Surrogate-model predictions for real and hypothetical materials (not simulated directly).

* VMn2As4 (C2/m): ML-DFT-r2SCAN estimated band gap 0.00 eV
* Sr3PuSe5 (P63/mcm): ML-r2SCAN+U estimated band gap 0.21 eV